Predictions of a model fitted to DFT (not calculations).

With ML-HSE06 with spin–orbit coupling, we obtain for an In0.75Al0.25P/MgS0.3125Se0.6875 heterostructure, pseudomorphic on InP(001) (remark: this method failed a lab check) a valence band lineup (In0.75Al0.25P measured from MgS0.3125Se0.6875) of 1.40 eV.
Calculations on a Si0.25Ge0.75/Si0.96875Sn0.03125 heterostructure, pseudomorphic on Ge(110) with ML-HSE06 with spin–orbit coupling (remark: this method failed a lab check) yield a valence band lineup (Si0.25Ge0.75 measured from Si0.96875Sn0.03125) of 0.35 eV.
Calculations on a MgS0.5Te0.5/Hg0.5625Cd0.4375S heterostructure, pseudomorphic on InP(001) with ML-HSE06 with spin–orbit coupling (remark: this method failed a lab check) yield a valence band lineup (MgS0.5Te0.5 measured from Hg0.5625Cd0.4375S) of 0.32 eV.
Calculations on a GaSb/InAs0.5Sb0.5 heterostructure, pseudomorphic on InP(001) with ML-HSE06 with spin–orbit coupling (remark: this method failed a lab check) yield a valence band lineup (GaSb measured from InAs0.5Sb0.5) of 0.13 eV.
With ML-HSE06 with spin–orbit coupling, we obtain for GaAs0.6875Sb0.3125/In0.25Al0.75P on GaAs(001) (remark: this method failed a lab check) a valence band lineup (GaAs0.6875Sb0.3125 measured from In0.25Al0.75P) of 1.32 eV.
With ML-HSE06 with spin–orbit coupling, we obtain for In0.0625Al0.9375As/Al0.5625Ga0.4375Sb on GaSb(001) (remark: this method failed a lab check) a valence band lineup (In0.0625Al0.9375As measured from Al0.5625Ga0.4375Sb) of -0.58 eV.
With ML-HSE06 with spin–orbit coupling, we obtain for InAs0.875P0.125/In0.1875Ga0.8125As on InP(001) (remark: this method failed a lab check) a valence band lineup (InAs0.875P0.125 measured from In0.1875Ga0.8125As) of -0.02 eV.
Calculations on a Ge/Si0.3125Ge0.6875 heterostructure, pseudomorphic on GaAs0.5P0.5(110) with ML-HSE06 with spin–orbit coupling (remark: this method failed a lab check) yield a valence band lineup (Ge measured from Si0.3125Ge0.6875) of 0.32 eV.
Calculations on In0.125Ga0.875Sb/In0.3125Al0.6875As0.1875Sb0.8125 on GaAs(001) with ML-HSE06 with spin–orbit coupling (remark: this method failed a lab check) yield a valence band lineup (In0.125Ga0.875Sb measured from In0.3125Al0.6875As0.1875Sb0.8125) of 0.42 eV.
Calculations on a GaSb/In0.5625Ga0.4375As0.625P0.375 heterostructure, pseudomorphic on GaAs0.75Sb0.25(001) with ML-HSE06 with spin–orbit coupling (remark: this method failed a lab check) yield a valence band lineup (GaSb measured from In0.5625Ga0.4375As0.625P0.375) of 1.09 eV.
Calculations on a Si0.8125Ge0.1875/Si0.15625Ge0.84375 heterostructure, pseudomorphic on Si(001) with ML-HSE06 with spin–orbit coupling (remark: this method failed a lab check) yield a valence band lineup (Si0.8125Ge0.1875 measured from Si0.15625Ge0.84375) of -0.69 eV.
With ML-HSE06 with spin–orbit coupling, we obtain for In0.125Al0.875N/Al0.75Ga0.25N on Al0.375Ga0.625N(0001) (remark: this method failed a lab check) a valence band lineup (In0.125Al0.875N measured from Al0.75Ga0.25N) of 0.04 eV.
Calculations on In0.4375Ga0.5625P/Ge on GaSb(001) with ML-HSE06 with spin–orbit coupling (remark: this method failed a lab check) yield a valence band lineup (In0.4375Ga0.5625P measured from Ge) of -0.75 eV.
With ML-HSE06 with spin–orbit coupling, we obtain for an In0.1875Ga0.8125As/In0.0625Ga0.9375As heterostructure, pseudomorphic on GaAs0.3125Sb0.6875(001) (remark: this method failed a lab check) a valence band lineup (In0.1875Ga0.8125As measured from In0.0625Ga0.9375As) of -0.04 eV.
With ML-HSE06 with spin–orbit coupling, we obtain for an In0.5Al0.125Ga0.375As0.6875P0.3125/In0.25Al0.125Ga0.625As heterostructure, pseudomorphic on In0.625Al0.375As(001) (remark: this method failed a lab check) a valence band lineup (In0.5Al0.125Ga0.375As0.6875P0.3125 measured from In0.25Al0.125Ga0.625As) of -0.16 eV.
Calculations on an In0.625Ga0.375As/In0.5625Al0.4375As heterostructure, pseudomorphic on InAs0.875P0.125(001) with ML-HSE06 with spin–orbit coupling (remark: this method failed a lab check) yield a valence band lineup (In0.625Ga0.375As measured from In0.5625Al0.4375As) of 0.22 eV.